Calculated results with some random noise added

When Ge migration by the interstitial mechanism in GaN (P63mc) (wurtzite, charge +4) is calculated with approximate r2SCAN (remark: In r2SCAN a form with the displaced host atom further from the guest, or the host further rearranged, lies up to 0.5 eV below the lowest compact form), the hopping barrier for long-range diffusion (within the (0 0 1) plane) is 1.32 eV.